ML-r2SCAN gives the AlC4Co5Ti2 (110) surface (#12) a work function φ of 4.25 eV.

ML-r2SCAN gives the AlN3Zr6 (010) surface (#11) a work function φ of 3.53 eV.